Estimates, from a fitted model

Columns: ML-estimated total thermal conductivity [W/(cm K)]; ML-estimated shear modulus [gigapascals]; ML-estimated heat of formation [eV/atom]; ML-estimated compression modulus [GPa]
lithium aluminum disulfide (LiAlS2): 0.104, 23.4, -1.50, 50
NaLaSn2O6: 0.0373, 80, -2.49, 157
Hf0.56Ti0.44C: 0.346, 189, -1.02, 239
NaBr0.8N0.2O3: 0.0115, 15.2, -0.72, 28.6
BaDy6Pd4O18: 0.0240, 75, -2.53, 167
BeGa1.982O4Sc0.018: 0.113, 100, -2.53, 204
YTmYbLuSi4O14: 0.0403, 68, -3.54, 154
ZnSnP0.1As1.9: 0.0348, 33.8, -0.24, 63
Ga5AgS8 [Fd-3m]: 0.0241, 25.2, -0.83, 61
BaSiW2I6O24: 0.0103, 21.9, -1.19, 41.4
HgSbSe3: 0.0055, 13.2, -0.23, 28.3
SbBr2F3 [P2_1/c]: 0.0133, 6.3, -1.56, 10.7
Tb2S2O7: 0.0350, 38.4, -2.68, 89
TlY0.7Pr0.3Se2.04: 0.0093, 23.3, -1.51, 40.7
BaGa2SnS6: 0.0091, 19.9, -1.16, 38.1
CuHg2: 0.55, 17.5, -0.01, 60